Estimates for ideal, clean interfaces

[ML-predicted r2SCAN+rVV10] Fddd Sc2Se3(001) on P-3m1 AgScSe2(10-10): work of interfacial separation = 0.5 J m⁻²
[ML-predicted r2SCAN+rVV10] Fm-3m Pd(111) deposited on C2/m NbTe2(10-1): work of interfacial separation = 1.6 J m⁻²
[ML-predicted r2SCAN+rVV10] I4/mmm TiAl3(001) on Fm-3m ErSb(100): work of interfacial separation = 1.9 J m⁻²
[ML-predicted r2SCAN+rVV10] R-3m NaRhO2(10-14) deposited on P4/nmm CaHBr(001): work of interfacial separation = 0.3 J m⁻²
[ML-predicted r2SCAN+rVV10] R-3m NaTmS2(10-14) deposited on Amm2 BaTiO3(100): work of interfacial separation = 1.7 J m⁻²
[ML-predicted r2SCAN+rVV10] Pm-3n Mo3Ga(100) deposited on P-3m1 PtSe2(0001): work of interfacial separation = 2 J m⁻²
[ML-predicted r2SCAN+rVV10] Fm-3m CaS(100) deposited on P4/nmm Bi2OS2(001): work of interfacial separation = 0.8 J m⁻²
[ML-predicted r2SCAN+rVV10] I4/mcm W5Si3(110) on Pm-3m ThRh3(110): work of interfacial separation = 5 J m⁻²